Estimates, from a fitted model

Columns: ML-estimated highest phonon frequency [cm^-1]; ML-estimated bulk modulus [GPa]; ML-estimated Debye temperature θ_D [kelvins]
YMnAs₀.₉P₀.₁S, 345, 62, 290
CoMo₁.₉₄W₀.₀₆S₄, 425, 100, 381
Ba8Sr3Mo5O24, 826, 80, 331
Sr₃As₂CuO₉, 898, 80, 369
CrNaO₆Sn₂, 762, 160, 512
Yb₂Ge₂Ni₃, 266, 110, 257
Rb₃ZnO₈, 1011, 30, 223
Hf₀.₉₉Zr₀.₀₁SiO₄, 1018, 250, 620
NaAs(GeO₃)₂, 962, 57, 391
PdZnO₂, 621, 150, 384
Ca₃Eu₂Ni₁₀As₁₀, 271, 76, 259
monoclinic Rb₂MnC₆N₆Cl (P2₁/c, #14), 2127, 25, 231
NdAl₃(NO₃)₄, 1384, 61, 417
Zn₂Ge, 188, 71, 321
monoclinic K₃LiIr₂O₆ (C2/m, #12), 678, 69, 292
MgCeN₂, 616, 140, 487
Ge₂N₇, 1608, 43, 456
SnTe₀.₈₅Se₀.₁₅, 75.4, 40, 199
LiAl(NH2)4, 3412, 27, 503
ScAsO4, 914, 170, 584
CsRh₃F₁₀, 599, 50, 281
Li₂TiGeNF₇, 889, 49, 409
HgTe₂Cl, 224, 23, 131
CoCuSe₂O₇, 908, 53, 331